Properties predicted by machine learning for possibly hypothetical materials (not simulated directly):

Crystal, Method, Remark, Ec − EF at the interface [eV]
InP(110) covered by NbCrN, ML-r2SCAN with HSE06 band edges, this method failed a lab check, 0.2